rhombohedral Ag3NSeO3 [R3c], N–O antisite pair, charge: 0 by ML-r²SCAN => close anti-site pair energy 1.02 eV
cubic InLa3N [Pm-3m], In–La antisite pair, charge: 0 by ML-r2SCAN+rVV10 => close anti-site pair energy 4.47 eV
Ir3Te [P1], Te and Ir on each other's sites, charge: 0 by ML-r²SCAN => close anti-site pair energy 2.33 eV
Mn2As2O7 [P21/c], As and Mn on each other's sites, charge: 0 by ML-r2SCAN+U => close anti-site pair energy 2.49 eV
tetragonal IrCaSi3 [I4mm], Ir–Si antisite pair, charge: 0 by ML-r²SCAN => close anti-site pair energy 1.20 eV
tetragonal Au2Rh3PaY2 [P42/mnm], Au–Pa antisite pair, charge: 0 by ML-r²SCAN => close anti-site pair energy 1.71 eV
monoclinic VAl2La3O9 [C2/m], V–La antisite pair, charge: 0 by ML-r²SCAN => close anti-site pair energy 5.17 eV
spinel ZnSc2Se4, Sc–Zn antisite pair, charge: 0 by ML-r2SCAN+rVV10 => close anti-site pair energy 1.31 eV